Estimates, from a fitted model

For each compound: ML-estimated ionization energy [electron-volts]; ML-estimated thermal conductivity k [W/(m K)]; ML-estimated T_m [kelvin]; ML-estimated bulk modulus [GPa]; ML-estimated microhardness [gigapascals]
BiCl21Tl6W3 is 5.93 0.60 682 19.2 0.90
Cs3F9Sb2 is 7.20 0.69 715 14.9 1.02
Ba0.6Sr0.4CuSeF is 4.46 1.22 1353 61 2.15
Cu1.57Li0.43SnS3 is 5.47 1.89 1086 60 2.68
C2/m PdPtSe3 is 5.25 3.86 1109 56 1.76
Br4Zr is 7.73 0.93 593 10.6 0.73
CuFPbSe is 5.12 0.75 1077 65 1.31
Mg2P2Sr is 4.59 6.9 1838 55 4.94
SeCl2 is 7.27 1.40 349 9.8 0.66
R3m CNNiO is 6.92 8.2 1079 68 4.37
HfSe4I4Cl12 is 7.15 0.63 437 9.6 0.88
I4/mcm K3CuBr5 is 6.50 0.94 731 14.9 0.60
H8AgC2S2BrN4 is 6.68 0.80 463 13.4 0.89
P-3m1 SrHg2P2 is 4.81 2.12 1031 55 2.14
Ga4P5Rb3 is 3.31 3.34 1258 36.6 3.96
Rb0.8Cs0.2I is 6.22 1.04 865 11.5 0.130